Estimates, from a fitted model

# ML-estimated band gap [eV]; ML-estimated total thermal conductivity [W/(m K)]
Cd6ErEu3As6Sb: 0.67 1.59
SnIBr: 2.87 0.65
BiPCaO5: 3.91 1.93
Bi2ScNbO7: 3.03 1.17
Tl3As0.97Sb0.03Se3: 1.33 0.327
GdKSe4Sn: 1.94 0.92
Pr6Te4N3Cl: 1.38 1.50
Sr2B2CdO6: 4.76 2.15
V0.06P3.94Cr2O13: 3.46 4.94
CuIn0.71Al0.29Se2: 1.33 2.46
RbBa4Ga5Se12 (rubidium barium gallium selenide): 2.52 0.67
orthorhombic CoSrSO (No. 63): 1.34 2.56
MgBi0.4Fe1.6O6 (magnesium bismuth iron oxide): 1.14 5.1
SnP2H6O10: 5.62 1.69
CdAs1.9P0.1: 1.06 1.50
CaV2ZnO7 (calcium vanadium zinc oxide): 2.65 2.04
Nd1.99Eu0.01O2S: 4.38 6.4
SBrP: 2.75 2.26
Sr2MgTeO6: 4.29 3.50
hexagonal Zn0.9Pb0.1OP0.08 (No. 186): 3.03 2.88
Na2MgGeSe4: 2.63 0.96
CsTmTe2 (cesium thulium telluride): 2.42 1.24
Al3Y2Ge2P3O19: 6.50 3.55
In6Pb2O11 (indium lead oxide): 2.90 3.48